Neural-network predictions (not simulated directly):

formula; symmetry; method; remark; predicted bandgap energy [eV]
MgGe2Se5; Pnma, orthorhombic; ML-HSE06 hybrid DFT; -; 1.82
Si15H16N2O2; P-1, triclinic; ML-HSE06 hybrid DFT; -; 3.07
Tm2O3; I213; ML-GW (G₀W₀@r2SCAN); 4f levels left out; 6.25
SbAsSe3; P2_1/c, monoclinic; ML-HSE06+D3; -; 1.72
O12H10N2S2Sn; P-1, triclinic; ML-HSE06 hybrid DFT; -; 6.23
CsBaBiCl6; P-31c, trigonal; ML-HSE06 hybrid DFT; -; 5.25
LiAg2Bi3S6; C2/m; ML-HSE06 hybrid DFT; -; 1.23
SrSi2C3O10; C2/m, monoclinic; ML-HSE06 hybrid DFT; -; 6.18
Sr4Ti3VO12; Fmmm, orthorhombic; ML-HSE06 hybrid DFT; -; 2.23
C5H11CuNO7S; P2_1, monoclinic; ML-HSE06 hybrid DFT; -; 4.01
MgCdP4; Ccce; ML-HSE06 hybrid DFT; -; 1.36
BeGeRh2Se6; P4_2/m, tetragonal; ML-HSE06 hybrid DFT; -; 1.08
Cs3HfZr2Mn3Br18; C2, monoclinic; ML-HSE06 hybrid DFT; -; 2.05
Tl6Zn2Cu7AgF24; P-3m1, trigonal; ML-HSE06 hybrid DFT; -; 1.86
ordered Cs0.5Rb1.5N3; P3, trigonal; ML-HSE06 hybrid DFT; -; 0.16
MgAl2SiCO8; P2_12_12_1, orthorhombic; ML-HSE06 hybrid DFT; -; 6.97
HgGa2SiSb4; I-42m, tetragonal; ML-evGW0; -; 0.47
C14H17F2NO4; P2/m, monoclinic; ML-HSE06 hybrid DFT; -; 4.34
Ba2NiTaO6; Fm-3m, cubic; ML-HSE06 hybrid DFT; -; 0.00
Sc6Ge3TeS2; C2/m; ML-HSE06 hybrid DFT; -; 0.00
ordered Cs14Rb3.5Li0.5Po7Pb4; Pmc2_1, orthorhombic; ML-HSE06 hybrid DFT; -; 0.99
TlCuCd2As2S6; I-42m, tetragonal; ML-HSE06 hybrid DFT; -; 2.25
Y8Co7BiO24; P-1, triclinic; ML-HSE06 hybrid DFT; -; 2.55
Ru2OsH6; R-3m, rhombohedral; ML-HSE06 hybrid DFT; -; 0.00